tetragonal SrHBr (001)/orthorhombic AlInN2 (100) [wurtzite (11-20)] interface by ML-r2SCAN+rVV10 with HSE06 band edges -> valence offset (film less substrate) -1.38 eV
Ca3Ga2As4(131) surface (C2/c) by an ML model of the study of adsorption in HSE06 (starting from r2SCAN+rVV10's structures) -> adsorption energy of O by HSE06 0.27 eV
SrPdAl6(103) surface (P4/mmm) by ML-r²SCAN -> surface energy 1.13 J/m2
Pb2SnO4(110) surface (Pnma), from the bulk band edges by ML-r2SCAN+U -> ionization energy 5.48 eV
cubic KCl (110)/t-HfO2 (100) interface by ML-r2SCAN+rVV10 with HSE06 band edges -> valence offset (film less substrate) -0.64 eV
a-(SnO2)0.796(In2O3)0.075(WO3)0.129 by ML-r2SCAN+rVV10 (remark: a learned potential made the glass) -> density 6.65 g/cm³
PbLu4O7 (C2/c) by ML-r²SCAN -> bulk modulus 127 GPa
amorphous Si58Co42 oxide by ML-r²SCAN (remark: a learned potential made the glass) -> static dielectric constant 6.05